1. La<sub>4</sub>GeC (C2/c, no. 15): ML-r2SCAN plasma frequency 1.80 eV
2. AuGa<sub>3</sub>Te<sub>2</sub>Se<sub>2</sub>(001) slab (P-4m2, no. 115), from the bulk band edges: ML-HSE06 ionization energy 5.29 eV
3. Re(0001) on CeO2(110) (fluorite structure): ML-r²SCAN+rVV10 with HSE06 band edges electron barrier 0.71 eV
4. monolayer SnS/Cd(0001): ML-r²SCAN+rVV10 with HSE06 band edges (remark: this method failed a lab check) electron barrier 0.73 eV